Surrogate-model predictions

crystal	functional	remark	work of separation [J/m²]
Re (0001)–polar orthorhombic hafnia-type HfO2 (210) interface	ML-predicted r²SCAN+rVV10	this method failed a lab check: a work of adhesion's change between two substrates	1.76
MgPSe3 (0001) [R-3] with a TaN (10-10) [P-6m2] overlayer	ML-predicted r²SCAN+rVV10	this method failed a lab check: work of separation	0.3
Li (110)–Al-terminated Ti3AlC2 (0001) interface	ML-predicted r²SCAN+rVV10	this method has passed no lab check, and failed one on pairs that react	1.73
NaCl (100) [Fm-3m] with a SnF4 (001) [I4/mmm] overlayer	ML-predicted r²SCAN+rVV10	-	0.28
ZrSiO4 (100) [I4_1/amd] with an InGaSb2 (100) [P-4m2] [zincblende (110)] overlayer	ML-predicted r²SCAN+rVV10	-	0.42
P63/mcm Sc5Ge3(0001) on Fm-3m Ag(111)	ML-predicted r²SCAN+rVV10	-	2.1
Cmcm TiSi2(021) on P63/mmc Ta2GaC(0001)	ML-predicted r²SCAN+rVV10	-	4.15
Rh2P (111) [Fm-3m] with a Co (10-10) [P6_3/mmc] overlayer	ML-predicted r²SCAN+rVV10	-	2.83
Pm-3m ZrRu(110) on Fm-3m CoSi2(110)	ML-predicted r²SCAN+rVV10	-	4.05
Li3P (0001) [P6_3/mmc] with a LaCd (111) [Pm-3m] overlayer	ML-predicted r²SCAN+rVV10	this method failed a lab check: work of separation	1.13
CoAl(110) on Ca-ended CaZrO3(010) (orthorhombic perovskite structure)	ML-predicted r²SCAN+rVV10	this method failed a lab check: a work of adhesion's change between two substrates	1.01
MoC (11-20) [P-6m2] with an In (001) [I4/mmm] overlayer	ML-predicted r²SCAN+rVV10	-	2.27